The (10-12) surface of hexagonal zirconium nitride (ZrN) in P6₃/mmc, #194 was studied in ML-r2SCAN, where its work function equals 3.55 eV.
Within ML-r2SCAN, orthorhombic Mg₆GaSi₂ (010) in Immm, #71 is found to have a work function of 3.74 eV.